Approximate values: calculated results with some random noise added.

What does approximate DFT-r2SCAN give for the segregation energy E_seg from the In₀.₅Ga₀.₅P interior of substitutional Ge on the Al, Ga or In site at the In₀.₅Al₀.₅P/In₀.₅Ga₀.₅P(001) heterointerface (1.55·10¹⁴ at./cm²)? about 0.0 eV.
Our approximate DFT-HSE06 estimate of the solute segregation energy ΔE_seg referenced to a bulk-like site in Ge for N in place of Ge at the interface of GaAs on Ge(110) (1.46×10¹⁴ per cm²) is -0.35 eV.
[approximate DFT-r2SCAN] The segregation energy E_seg from the GaAs interior for Mg in place of Al or Ga at the interface of Al0.5Ga0.5As on GaAs(001) (1.56×10¹⁴ per cm²) is 0.07 eV.
Evaluating the segregation energy E_seg from the In₀.₅Al₀.₅As interior for In₀.₅Al₀.₅As on InP(001) with Cl incorporated interstitially at the interface (1.43·10¹⁴ at./cm²) (remark: a nearly equal site gives another shift) with approximate DFT-r2SCAN gives about 0.09 eV.
Entry for Bi substituting for Ge at the interface between GaAs and the Ge(110) substrate (1.46·10¹⁴ at./cm²): approximate DFT-r2SCAN solute segregation energy ΔE_seg referenced to a bulk-like site in Ge = 0.07 eV.
Approximate DFT-r2SCAN | B in place of Al or In at the interface of In0.5Al0.5As on InP(001) (1.43×10¹⁴ per cm²) | segregation energy E_seg from the In₀.₅Al₀.₅As interior | -0.3 eV
For Al in place of Ge or Si at the interface of Ge on Si(111) (1.95×10¹⁴ per cm²), the solute segregation energy ΔE_seg referenced to a bulk-like site in Ge at the approximate DFT-HSE06 level of theory is 0.1 eV.
The value we adopt for the approximate DFT-r2SCAN segregation energy E_seg from the Si₀.₇₅Ge₀.₂₅ interior of substitutional Tl on Ge or Si sites at the Si/Si₀.₇₅Ge₀.₂₅(001) heterointerface (0.83·10¹⁴ at./cm²) (remark: the alloy is an ordered stand-in) is about 0.1 eV.
If approximate DFT-r2SCAN is used for an interfacial Ga_Ge or Ga_Si defect in the Si₀.₇₅Ge₀.₂₅/Si(110) heterostructure (1.19·10¹⁴ at./cm²) (remark: the alloy is an ordered stand-in), the resulting solute segregation energy ΔE_seg referenced to a bulk-like site in Si is -0.07 eV.
Our approximate DFT-r2SCAN estimate of the solute segregation energy ΔE_seg referenced to a bulk-like site in Si for In in place of Ge or Si at the interface of Ge on Si(001) (0.84×10¹⁴ per cm²) is -0.42 eV.
With exchange and correlation described by approximate DFT-r2SCAN, the solute segregation energy ΔE_seg referenced to a bulk-like site in Ge for the Ge/Si(111) heterojunction with Li incorporated interstitially at the interface (1.95·10¹⁴ at./cm²) is 0.00 eV.
What does approximate DFT-r2SCAN give for the solute segregation energy ΔE_seg referenced to a bulk-like site in Si of the Ge/Si(001) heterojunction with Na incorporated interstitially at the interface (1.69·10¹⁴ at./cm²)? -0.25 eV.
In the case of Ge_Ga or Ge_In at the In₀.₅Ga₀.₅P/GaAs(001) interface (1.56·10¹⁴ at./cm²), the segregation energy E_seg from the GaAs interior from approximate DFT-HSE06 is -0.03 eV.
In approximate DFT-r2SCAN, the segregation energy E_seg from the AlAs interior associated with Sb in place of As at the interface of AlAs on GaAs(001) (1.56×10¹⁴ per cm²) is -0.33 eV.
Approximate DFT-r2SCAN | the Ge/Si(001) heterojunction with O incorporated interstitially at the interface (0.84·10¹⁴ at./cm²) (remark: a nearly equal site gives another shift) | solute segregation energy ΔE_seg referenced to a bulk-like site in Ge | about -1.8 eV
This section concerns an interfacial C_Ge or C_Si defect in the Si₀.₇₅Ge₀.₂₅/Si(110) heterostructure (0.6·10¹⁴ at./cm²) (remark: the alloy is an ordered stand-in), whose solute segregation energy ΔE_seg referenced to a bulk-like site in Si in approximate DFT-r2SCAN is -0.03 eV.
With exchange and correlation described by approximate DFT-r2SCAN, the segregation energy E_seg from the GaAs interior for Se_As or Se_P at the In₀.₅Ga₀.₅P/GaAs(001) interface (0.78·10¹⁴ at./cm²) is -0.16 eV.
